Estimated by a model fitted to DFT

[estimated HSE06] α-Al2O3 [R-3c], beryllium substitutional on aluminum paired with a fluorine substitutional on oxygen: pairing energy for Be_{Al} (q = -1) + F_{O} (q = +1) → (Be_{Al}-F_{O}) (q = 0) (positive = bound) = 1.02 eV
[ML-estimated HSE06] α-quartz SiO2 [P3_221], arsenic substitutional on silicon paired with an iodine substitutional on oxygen (remark: shallow levels aren't counted): trap level Et − Ev (−/2−) = 7.72 eV
[ML-estimated HSE06] A-type La2O3, scandium substitutional on lanthanum paired with a zirconium substitutional on lanthanum (remark: shallow levels aren't counted): trap level Et − Ev (2+/+) = 0.48 eV
[surrogate HSE06] monoclinic HfZrO4 [Pc], fluorine substitutional on oxygen paired with a magnesium substitutional on zirconium, ordered alloy phase: pairing energy for neutral defects (positive = bound) = 4.75 eV
[ML-predicted HSE06] cubic Y2O3 [Ia-3], Ta on Y's site next to interstitial H: pairing energy for neutral defects (positive = bound) = 3.67 eV
[ML-HSE06] zinc-blende ZnSe [F-43m], phosphorus substitutional on zinc paired with an interstitial iron atom: pairing energy for P_{Zn} (q = +1) + Fe_{i} (q = 0) → (P_{Zn}-Fe_{i}) (q = +1) (positive = bound) = 0.69 eV
[ML-HSE06] wurtzite GaN, tantalum substitutional on gallium paired with a vacant gallium site: pairing energy for EF at the VBM (positive = bound) = 0.08 eV
[ML-estimated HSE06] 4H-SiC, chlorine substitutional on carbon paired with a sulfur substitutional on silicon: pairing energy for EF at the CBM (positive = bound) = 2.12 eV
[estimated HSE06] monoclinic HfO2, tantalum substitutional on hafnium paired with an interstitial manganese atom (remark: shallow levels aren't counted): trap level Et − Ev (3+/2+) = 2.43 eV
[ML-HSE06] cubic Sc2O3 [Ia-3], aluminum substitutional on scandium paired with a boron substitutional on scandium (remark: shallow levels aren't counted): trap level Et − Ev (2−/3−) = 5.63 eV
[ML-HSE06] diamond cubic Si [Fd-3m], Au on Si's site next to Au on Si's site (remark: shallow levels aren't counted): acceptor ionization energy (0/−) = 0.67 eV
[estimated HSE06] 2H-MoS2, beryllium substitutional on molybdenum paired with a potassium substitutional on molybdenum: pairing energy for Be_{Mo} (q = -1) + K_{Mo} (q = -1) → (Be_{Mo}-K_{Mo}) (q = -2) (positive = bound) = 1.89 eV
[ML-estimated HSE06] 2H-WSe2, lithium substitutional on tungsten paired with an interstitial copper atom: pairing energy for EF at midgap (positive = bound) = 1.4 eV
[ML-HSE06] B1 MgO, boron substitutional on magnesium paired with a manganese substitutional on magnesium: pairing energy for EF at midgap (positive = bound) = 0.59 eV
[estimated HSE06] β-Ga2O3, titanium substitutional on gallium paired with an interstitial nitrogen atom (remark: shallow levels aren't counted): trap level Et − Ev (+/0) = 1.96 eV
[ML-estimated HSE06] monoclinic ZrO2 [P21/c], interstitial N next to interstitial O (remark: shallow levels aren't counted): acceptor ionization energy (0/−) = 2.45 eV
[ML-predicted HSE06] CaF2 [Fm-3m], O on F's site next to Re on Ca's site: pairing energy for EF at the CBM (positive = bound) = -0.42 eV
[surrogate HSE06] α-quartz GeO2 [P3121], interstitial F next to interstitial N: pairing energy for F_{i} (q = 0) + N_{i} (q = +1) → (F_{i}-N_{i}) (q = +1) (positive = bound) = 2.33 eV
[ML-HSE06] zinc-blende SiGe [F-43m], Mn on Ge's site next to Sb on Si's site, an ordered alloy (remark: shallow levels aren't counted): trap level Et − Ev (+/0) = 0.41 eV
[estimated HSE06] diamond-cubic Ge [Fd-3m], interstitial Cl next to interstitial Na (remark: shallow levels aren't counted): trap level Et − Ev (2+/+) = 0.41 eV
[estimated HSE06] BN [F-43m], Cu on B's site next to S on N's site (remark: shallow levels aren't counted): trap level Et − Ev (+/0) = 0.71 eV
[ML-HSE06] cubic C [Fd-3m], oxygen substitutional paired with an interstitial chlorine atom: pairing energy for EF at midgap (positive = bound) = 4.23 eV
[ML-predicted HSE06] bixbyite In2O3, chlorine substitutional on oxygen paired with an oxygen interstitial: pairing energy for Cl_{O} (q = +1) + O_{i} (q = -2) → (Cl_{O}-O_{i}) (q = -1) (positive = bound) = 1.32 eV
[estimated HSE06] tetragonal SnO, silicon substitutional on tin paired with a vacant oxygen site (remark: shallow levels aren't counted): trap level Et − Ev (2+/0) = 0.38 eV